Machine-learning estimates, not calculations

wurtzite GaN in P63mc, P on N's site next to Ta on Ga's site by estimated HSE06 => association energy for (P_N–Ta_Ga)²⁺ formed from P_N⁰ + Ta_Ga²⁺ (positive means attraction) 0.04 eV
monoclinic ZrO2 in P21/c, Y on Zr's site next to interstitial Cu by ML-predicted HSE06 => association energy for (Y_Zr–Cu_i)²⁻ formed from Y_Zr¹⁻ + Cu_i¹⁻ (positive means attraction) 0.05 eV
2H-tungsten diselenide in P63/mmc, Ca-Mo pair (Ca_W–Mo_W) by ML-HSE06 (remark: shallow levels aren't counted) => ε(2−/3−) − E_v 1.11 eV
bromellite (beryllia), F-Co pair (F_O–Co_i) by surrogate HSE06 (remark: shallow levels aren't counted) => E_c − ε(2+/1+) 3.62 eV
theta-aluminum oxide, B-Ta pair (B_Al–Ta_Al) by ML-HSE06 => association energy for (B_Al–Ta_Al)⁰ formed from B_Al⁰ + Ta_Al⁰ (positive means attraction) 0.51 eV
zircon-type ZrSiO4, Zn-N pair (Zn_Si–N_i) by estimated HSE06 (remark: shallow levels aren't counted) => ε(0/1−) − E_v 2.85 eV
zinc-blende indium(III) phosphide, B-Li pair (B_In–Li_i) by ML-HSE06 => association energy for Fermi level at the valence band maximum (positive means attraction) 0.02 eV
4H-silicon carbide, Te-N pair (Te_C–N_i) by estimated HSE06 => association energy for neutral pair from neutral constituents (positive means attraction) 1.1 eV
hexagonal boron nitride, In-Mo pair (In_B–Mo_B) by ML-estimated HSE06 (remark: shallow levels aren't counted) => E_c − ε(2+/1+) 4.39 eV
zinc-blende GaP in F-43m, W on Ga's site next to Y on Ga's site by ML-HSE06 (remark: shallow levels aren't counted) => ε(2+/1+) − E_v 0.56 eV
monoclinic IGZO in P2/m, Hf-vacancy pair (Hf_Zn–V_Zn), ordered alloy by ML-estimated HSE06 (remark: shallow levels aren't counted) => E_c − ε(2+/1+) 2.5 eV
wurtzite aluminum nitride in P63mc, Sc_i migration, charge state +3 by surrogate r²SCAN => migration barrier 1.85 eV
diamond cubic silicon, Ag-Co pair (Ag_Si–Co_i) by ML-HSE06 (remark: shallow levels aren't counted) => ε(0/1−) − E_v 0.8 eV
CoSi2 in Fm-3m, H migration by the vacancy mechanism, fluorite-type, on Co's site, paired with a vacancy of Co by ML-estimated r²SCAN => migration barrier 2.15 eV
bixbyite yttria, Al-Sr pair (Al_Y–Sr_Y) by ML-predicted HSE06 => association energy for (Al_Y–Sr_Y)⁰ formed from Al_Y¹⁺ + Sr_Y¹⁻ (positive means attraction) 0.61 eV
monoclinic hafnia, N-Na pair (N_O–Na_i) by surrogate HSE06 => association energy for (N_O–Na_i)⁰ formed from N_O¹⁻ + Na_i¹⁺ (positive means attraction) 0.37 eV
beta-gallium(III) oxide in C2/m, Na-F pair (Na_Ga–F_i) by ML-HSE06 (remark: shallow levels aren't counted) => ε(2−/3−) − E_v 2.31 eV
diamond-cubic germanium in Fd-3m, Co_i migration, charge state 0 by ML-r²SCAN => migration barrier 0.12 eV
SnO in P4/nmm, Y migration by the interstitial mechanism, tetragonal, charge +3 by ML-estimated r²SCAN => migration barrier 0.97 eV
zinc-blende SiGe in F-43m, P on Si's site next to interstitial Ni, an ordered alloy by surrogate HSE06 => association energy for neutral pair from neutral constituents (positive means attraction) 0.1 eV
sinoite (disilicon dinitride oxide), Si-Na pair (Si_N–Na_i) by ML-HSE06 (remark: shallow levels aren't counted) => ε(0/2−) − E_v 5.88 eV
TiO2 in P42/mnm, Cl migration by the vacancy mechanism, rutile, on O's site, paired with a vacancy of O, charge +1 by surrogate r²SCAN => migration barrier 2.56 eV
gallium antimonide-I, Be-Cr pair (Be_Ga–Cr_i) by ML-estimated HSE06 => association energy for (Be_Ga–Cr_i)¹⁺ formed from Be_Ga¹⁻ + Cr_i²⁺ (positive means attraction) 0.65 eV
α-quartz germania in P3121, C_i migration, charge state -2 by ML-estimated r²SCAN => migration barrier 1.79 eV
beta-silicon nitride, C-Zr pair (C_Si–Zr_Si) by ML-HSE06 (remark: shallow levels aren't counted) => ε(1−/2−) − E_v 3.86 eV
hexagonal lanthana in P-3m1, Cl-H pair (Cl_O–H_i) by surrogate HSE06 => association energy for (Cl_O–H_i)⁴⁺ formed from Cl_O³⁺ + H_i¹⁺ (positive means attraction) -0.19 eV
alpha-quartz SiO2 in P3221, As on O's site next to Ge on Si's site by ML-predicted HSE06 => association energy for neutral pair from neutral constituents (positive means attraction) 0.73 eV
2H-tungsten disulphide, P-Si pair (P_W–Si_W) by ML-HSE06 => association energy for (P_W–Si_W)⁰ formed from P_W⁰ + Si_W⁰ (positive means attraction) 0.21 eV
zinc-blende GaAs in F-43m, In on Ga's site next to Sc on Ga's site by surrogate HSE06 => association energy for (In_Ga–Sc_Ga)⁰ formed from In_Ga⁰ + Sc_Ga⁰ (positive means attraction) -0.01 eV
cubic magnesia in Fm-3m, Cu-Co pair (Cu_Mg–Co_i) by ML-estimated HSE06 => association energy for Fermi level in the middle of the gap (positive means attraction) 1.15 eV
B4 zinc(II) oxide, Ge-vacancy pair (Ge_Zn–V_Zn) by ML-estimated HSE06 => association energy for (Ge_Zn–V_Zn)⁰ formed from Ge_Zn²⁺ + V_Zn²⁻ (positive means attraction) 2.19 eV
zinc-blende aluminum arsenide in F-43m, N-Te pair (N_As–Te_As) by ML-estimated HSE06 => association energy for neutral pair from neutral constituents (positive means attraction) 0.13 eV